A fitted model's guesses for real and hypothetical materials:

According to ML-DFT-r2SCAN, Sr2CoHfIn4 (space group Amm2) has a volume per atom of 25 Å³ per atom.